Estimates for ideal, clean interfaces

* Pm-3m SrMg(110) on Pm-3m RuAl(111): ML-predicted r2SCAN+rVV10 work of separation per unit area 2.9 J m-2
* Ruddlesden-Popper Ca$_3$Ti$_2$O$_7$(100) covered by orthorhombic FeP$_2$(101): ML-predicted r2SCAN+rVV10 work of separation per unit area 1.23 J m-2
* TiSi$_2$(010) (Cmcm) covered by α-MoGe$_2$(101): ML-predicted r2SCAN+rVV10 work of separation per unit area 3.53 J m-2
* In(101)/orthorhombic perovskite-type CaSnO$_3$(001): ML-predicted r2SCAN+rVV10 (remark: this method failed a lab check: a work of adhesion's change between two substrates) interface separation energy 0.99 J m-2
* hexagonal MoC(10$\bar{1}$0) covered by hexagonal Zr$_5$Al$_3$C(0001): ML-predicted r2SCAN+rVV10 work of separation per unit area 4.42 J m-2
* cubic CdTe(110) covered by tetragonal SnO$_2$(110): ML-predicted r2SCAN+rVV10 work of separation per unit area 0.97 J m-2
* tetragonal CuAl$_2$(101) covered by tetragonal YSi$_2$(101): ML-predicted r2SCAN+rVV10 work of separation per unit area 1.98 J m-2
* PbFCl-type LaSF(001) covered by cubic TiN(100): ML-predicted r2SCAN+rVV10 (remark: this method failed a lab check: work of separation) work of separation per unit area 0.94 J m-2
* L10 NbIr(101) covered by cubic ScAl$_3$(111): ML-predicted r2SCAN+rVV10 work of separation per unit area 4.2 J m-2
* P4/nmm BiOI(001) on Pa-3 ZnSe2(100): ML-predicted r2SCAN+rVV10 work of separation per unit area 0.23 J m-2
* I4/mmm NbPd3(112) on P6/mmm YGa2(0001): ML-predicted r2SCAN+rVV10 work of separation per unit area 3.1 J m-2
* Sr(111) on LiAlO2(100) (γ-LiAlO2 structure): ML-predicted r2SCAN+rVV10 (remark: this method failed a lab check: a work of adhesion's change between two substrates) interface separation energy 0.36 J m-2
* cubic BN(110) covered by tetragonal CuGaS$_2$(110): ML-predicted r2SCAN+rVV10 work of separation per unit area 0.75 J m-2
* hexagonal AlN(10$\bar{1}$0) covered by orthorhombic Ag$_3$Sn(001): ML-predicted r2SCAN+rVV10 (remark: this method failed a lab check: work of separation) work of separation per unit area 1.7 J m-2
* NaCl-type ThGe(100) covered by tetragonal TiSb$_2$(101): ML-predicted r2SCAN+rVV10 work of separation per unit area 1.57 J m-2
* tetragonal SnF$_4$(001) covered by cubic LaSn$_3$(100): ML-predicted r2SCAN+rVV10 (remark: this method failed a lab check: work of separation) work of separation per unit area 2.82 J m-2
* D88 Ti$_5$Si$_3$(0001) covered by B2 TbMg(100): ML-predicted r2SCAN+rVV10 work of separation per unit area 2.75 J m-2
* F-43m HoNiSb(110) on P63/mmc MoTe2(0001): ML-predicted r2SCAN+rVV10 work of separation per unit area 0.77 J m-2
* hexagonal GaS(0001) covered by tetragonal CuAlS$_2$(101): ML-predicted r2SCAN+rVV10 work of separation per unit area 0.19 J m-2
* cubic ZrMo$_2$(100) covered by orthorhombic Cu$_2$SnTe$_3$(101): ML-predicted r2SCAN+rVV10 work of separation per unit area 2.93 J m-2
* P213 PtAl(110) on Pbcn Mo2C(010): ML-predicted r2SCAN+rVV10 work of separation per unit area 3.63 J m-2
* Pnma ZrGe(110) on Pnma SrRuO3(010): ML-predicted r2SCAN+rVV10 work of separation per unit area 3.43 J m-2
* cubic PbTe(110) covered by monoclinic Sr$_2$B$_2$O$_5$(001): ML-predicted r2SCAN+rVV10 work of separation per unit area 0.45 J m-2
* Pm-3m PaIr3(110) on Pnma SrSnO3(001): ML-predicted r2SCAN+rVV10 (remark: this method failed a lab check: work of separation) work of separation per unit area 2.92 J m-2